formula  space group  system  method  remark  result
NiGa3Hf2  R-3m, #166  -  ML-r2SCAN  -  heat of formation -0.5 eV atom⁻¹
MgAu/O-terminated diamond(100) Schottky junction  -  -  ML-r2SCAN with HSE06 band edges  this method failed a lab check  Schottky barrier Φn 4.0 eV
hexagonal MoTe2(0001)/rhombohedral RbPrSe2(0001), coincidence cell 2  -  -  ML-r2SCAN+rVV10  this method failed a lab check  W_sep 0.2 J/m²
Al3TlRbCs3S8  C2, #5  (20-1) face, from the bulk band edges  ML-r2SCAN  -  ionisation energy 5.0 eV
Hf3Zr3N4  R-3c  (10-14) surface  ML-r2SCAN  -  work function 3.1 eV
Ni7Mg4S11  Cc, #9  -  ML-r2SCAN  -  estimated electronic band gap 0.2 eV
glassy GeS3  -  -  an ML model of a learned potential  -  dens. 2.3 g/cc
AuPd7P2  I4/mmm, #139  (001) face  ML-r2SCAN  -  work function 5.1 eV
BeGeN2  I-42d  -  ML-r2SCAN  -  hole effective mass mp* 0.9 m_e
CaLiI3  I-42m, #121  -  ML-r2SCAN and r2SCAN+rVV10  -  total (electronic + ionic) dielectric constant 7
TaNi4H4  I4/m  -  ML-r2SCAN  -  heat of formation -0.1 eV atom⁻¹
V15OsB16  P-4m2  -  ML-r2SCAN  -  bulk modulus B 298 GPa
In0.375Ga0.625As0.75P0.25/In0.3125Ga0.6875As, pseudomorphic on GaAs(110)  -  -  ML-HSE06 with spin–orbit coupling  this method failed a lab check  valence band offset of In0.375Ga0.625As0.75P0.25 with respect to In0.3125Ga0.6875As -0.1 eV
Zr8Sb  I4/mmm  (112) surface  ML-RPBE  -  energy of oxygen adsorption with the revised Perdew–Burke–Ernzerhof (RPBE) functional -3.1 eV
glassy Hf25.2Si9.8O55.3N9.8  -  -  ML-r2SCAN with HSE06's shift  a learned potential made the glass; this method failed a lab check  estimated Tauc gap energy ET 4.5 eV
Lu2Se3  C2/m  Lu and Se on each other's sites, charge: 0  ML-r2SCAN  -  swap energy ΔE_swap for two nearby atoms 8.9 eV